These notes report only estimates from a machine-learned model of what the named methods would give, not calculations or measurements. Some random noise has been added.

At the ML-estimated HSE level, the complex binding energy (isolated defects minus complex) for neutral defects for the As_Y–W_i complex in C-type Y2O3 is about 3.74 eV.
Using ML-estimated r²SCAN, we find that the dopant segregation energy (best interface site relative to the semiconductor interior, negative if the interface is preferred) for trimolybdenum silicide on silicon(111) with the Al_Si substitutional defect at the interface (remark: an idealized interface) is -1.47 eV.
In this work, the binding energy Eb (neutral pair from neutral constituents, positive if bound) for the cobalt-cobalt pair (Co_i–Co_i) in zinc-blende Si0.5Ge0.5 (an ordered alloy) at the ML-estimated HSE level is 1.1 eV.
The ML-estimated HSE value of the interstitial trapping energy for the defect in elemental silicon-I made by adding the ruthenium interstitial to a monovacancy with four Ga substituted in its first shell (remark: all defects neutral) is 1.8 eV.
Q: What is the ML-estimated r²SCAN segregation energy (minimum dopant energy over interface sites minus its energy within the semiconductor) for magnesium on a host lattice site placed at the TiPt3 (relaxed from COD 1539263)-on-germanium(100) interface (remark: an idealized interface)? A: about -1.3 eV.
The interfacial work of separation for iridium(111) bonded to titanium nitride (110) (rock salt structure) with an amount of boron equivalent to 0.70 ML in between (remark: not checked against measurements), according to ML-estimated r²SCAN, is 4.3 J/m^2.
With the ML-estimated r²SCAN functional, the solute segregation energy (energy with the dopant at its preferred interface site less that with it in the semiconductor) for the rhenium/silicon(100) heterointerface hosting a single sulfur atom replacing Si (remark: an idealized interface) works out to -1.63 eV.
We consider one fluorine atom in an interstitial position in the interfacial region of CaPb3 (relaxed from COD 5910096)/silicon(100) (remark: an idealized interface), for which the ML-estimated r²SCAN best-site segregation energy is -3.1 eV.
For the complex formed when an extra gold atom between lattice sites joins the dopant-decorated vacancy InV in Ge, ML-estimated HSE gives the trapping energy (energy released when the neutral cluster binds one more neutral interstitial) as about 4.2 eV.
Turning to the (Taᵢ–Pd_Cd) defect complex in zincblende CdTe (F4̄3m), the ML-estimated HSE E_b for neutral pair from neutral constituents (isolated defects minus complex) amounts to 2.25 eV.
Note on calcium(111) on Al-terminated Ti2AlC(0001) (211 MAX structure) with 5.2 atoms/nm² of fluorine between them (remark: not checked against measurements): relaxed work of separation (impurity left on the energetically preferred surface) with ML-estimated r²SCAN is about 1.1 J/m^2.
As for the vacancy–lithium complex (VSn–LiSn) in α-SnO (P4/nmm), the binding energy of the complex (isolated defects minus complex) for neutral pair from neutral constituents with ML-estimated HSE comes out at about 0.36 eV.
